AgInS2 (I-42d), S vacancy, in the growth that favours it most by ML-r2SCAN with HSE06 band edges (remark: further charges may be stable) -> defect formation enthalpy with the Fermi energy at midgap 1.48 eV
monoclinic Cu2Se3Si (Cc), Si_Cu, optimal growth conditions for forming the defect by ML-r2SCAN with HSE06 band edges (remark: further charges may be stable) -> defect formation enthalpy with the Fermi energy at midgap 2.69 eV
SrZr4(PO4)6 (R-3), Ho on Sr's site, in the growth that favours it most by ML-r2SCAN with HSE06 band edges (remark: further charges may be stable) -> defect formation enthalpy with the Fermi energy at midgap 1.05 eV
monoclinic C14H14S2 (P2_1), Va_H, optimal growth conditions for forming the defect by ML-r2SCAN+rVV10 with HSE06 band edges (remark: further charges may be stable) -> defect formation enthalpy with the Fermi energy at midgap 1.32 eV
triclinic FeP4Si6 (P1), Rh_Fe by an ML model of the study of a defect (r2SCAN, against HSE06's band edges) (remark: further charges may be stable) -> E_f(defect) at EF = (EV + EC)/2 for the most favorable chemical potentials 0.47 eV
cubic Al4AsSb3 (P-43m), H_i by an ML model of the study of a defect (r2SCAN+rVV10, against HSE06's band edges) (remark: further charges may be stable) -> E_f(defect) at EF = (EV + EC)/2 for the most favorable chemical potentials 1.65 eV
triclinic sodium orthoplumbate (P-1), Pb_i, optimal growth conditions for forming the defect by ML-r2SCAN with HSE06 band edges (remark: further charges may be stable) -> defect formation enthalpy with the Fermi energy at midgap 1.33 eV
Li4FeNb3O12 (R3), Cl on O's site, in the growth that favours it most by ML-r2SCAN with HSE06 band edges (remark: further charges may be stable) -> defect formation enthalpy with the Fermi energy at midgap 1.29 eV
trigonal tin disulfide (P-3m1), As_Sn by an ML model of the study of a defect (r2SCAN+rVV10, against HSE06's band edges) (remark: further charges may be stable) -> E_f(defect) at EF = (EV + EC)/2 for the most favorable chemical potentials 0.63 eV
monoclinic Ga4O8Ti (C2/m), F_i by an ML model of the study of a defect (r2SCAN, against HSE06's band edges, with one trapped carrier's self-interaction removed) (remark: further charges may be stable) -> E_f(defect) at EF = (EV + EC)/2 for the most favorable chemical potentials 1.88 eV
rhombohedral CaCu3O2 (R-3m), Cu_i, optimal growth conditions for forming the defect by ML-r2SCAN with HSE06 band edges (remark: further charges may be stable) -> defect formation enthalpy with the Fermi energy at midgap 1.30 eV
MgBeS2 (Pna21), Li on Be's site by an ML model of the study of a defect (r2SCAN+rVV10, against HSE06's band edges, with one trapped carrier's self-interaction removed) (remark: further charges may be stable) -> E_f(defect) at EF = (EV + EC)/2 for the most favorable chemical potentials -0.16 eV
PaFeBi (F-43m), Fe vacancy, in the growth that favours it most by ML-r2SCAN with HSE06 band edges (remark: further charges may be stable) -> defect formation enthalpy with the Fermi energy at midgap 0.33 eV
double perovskite DyNbO6Sr2, Pr_Dy, optimal growth conditions for forming the defect by ML-r2SCAN with HSE06 band edges (remark: further charges may be stable) -> defect formation enthalpy with the Fermi energy at midgap 0.34 eV
triclinic AgInMn3S5 (P1), Mn_Ag, optimal growth conditions for forming the defect by ML-r2SCAN with HSE06 band edges (remark: further charges may be stable) -> defect formation enthalpy with the Fermi energy at midgap 0.11 eV
HgS (P3221), Li on Hg's site, in the growth that favours it most by ML-r2SCAN+rVV10 with HSE06 band edges (remark: further charges may be stable) -> defect formation enthalpy with the Fermi energy at midgap 0.49 eV
orthorhombic copper zinc silicon sulfide (Pmn2_1), F_S, optimal growth conditions for forming the defect by ML-r2SCAN with HSE06 band edges (remark: further charges may be stable) -> defect formation enthalpy with the Fermi energy at midgap 1.96 eV
monoclinic antimony sulfate (P2_1/c), C_O, optimal growth conditions for forming the defect by ML-r2SCAN with HSE06 band edges (remark: further charges may be stable) -> defect formation enthalpy with the Fermi energy at midgap 4.25 eV
n = 3 Ruddlesden–Popper O10Sr4Ti3, Sb_Ti by an ML model of the study of a defect (r2SCAN, against HSE06's band edges) (remark: further charges may be stable) -> E_f(defect) at EF = (EV + EC)/2 for the most favorable chemical potentials -1.07 eV
MgZnTeSe (R3m), interstitial H, in the growth that favours it most by ML-r2SCAN+rVV10 with HSE06 band edges (remark: further charges may be stable) -> defect formation enthalpy with the Fermi energy at midgap 1.74 eV
trigonal Bi2Br9Fr3 (P-3m1), F_Br, optimal growth conditions for forming the defect by ML-r2SCAN+rVV10 with HSE06 band edges (remark: further charges may be stable) -> defect formation enthalpy with the Fermi energy at midgap 0.56 eV
monoclinic AlBiS2Te (P2_1/m), Va_Te, optimal growth conditions for forming the defect by ML-r2SCAN+rVV10 with HSE06 band edges (remark: further charges may be stable) -> defect formation enthalpy with the Fermi energy at midgap 1.22 eV
rhombohedral AlBe2MnTe4 (R3), S_i by an ML model of the study of a defect (r2SCAN+rVV10, against HSE06's band edges) (remark: further charges may be stable) -> E_f(defect) at EF = (EV + EC)/2 for the most favorable chemical potentials 2.20 eV
orthorhombic HfO4Sn (Cmmm), C_O, optimal growth conditions for forming the defect by ML-r2SCAN with HSE06 band edges (remark: further charges may be stable) -> defect formation enthalpy with the Fermi energy at midgap 4.47 eV
schafarzikite-type zinc antimonite, Mn_Sb, optimal growth conditions for forming the defect by ML-r2SCAN with HSE06 band edges (remark: further charges may be stable) -> defect formation enthalpy with the Fermi energy at midgap 1.46 eV
monoclinic B5NaO9Pb (P2_1/c), Si_B, optimal growth conditions for forming the defect by ML-r2SCAN with HSE06 band edges (remark: further charges may be stable) -> defect formation enthalpy with the Fermi energy at midgap 0.88 eV
rhombohedral Bi2SeTe2 (R-3m), H_i, optimal growth conditions for forming the defect by ML-r2SCAN+rVV10 with HSE06 band edges (remark: further charges may be stable) -> defect formation enthalpy with the Fermi energy at midgap 1.51 eV
tetragonal lutetium orthovanadate (I4_1/a), Mn_Lu, optimal growth conditions for forming the defect by ML-r2SCAN with HSE06 band edges (remark: further charges may be stable) -> defect formation enthalpy with the Fermi energy at midgap 1.15 eV
tetragonal Al3As4In (I-42m), As_Al, optimal growth conditions for forming the defect by ML-r2SCAN with HSE06 band edges (remark: further charges may be stable) -> defect formation enthalpy with the Fermi energy at midgap 1.48 eV
orthorhombic indium titanate (Pnma), Co_Ti, optimal growth conditions for forming the defect by ML-r2SCAN with HSE06 band edges (remark: further charges may be stable) -> defect formation enthalpy with the Fermi energy at midgap 1.39 eV
tetragonal LiNiSnTe4Zn (I-4), Va_Zn, optimal growth conditions for forming the defect by ML-r2SCAN+rVV10 with HSE06 band edges (remark: further charges may be stable) -> defect formation enthalpy with the Fermi energy at midgap 0.69 eV
trigonal SSeZr (P-3m1), Zr_Se, optimal growth conditions for forming the defect by ML-r2SCAN+rVV10 with HSE06 band edges (remark: further charges may be stable) -> defect formation enthalpy with the Fermi energy at midgap 1.35 eV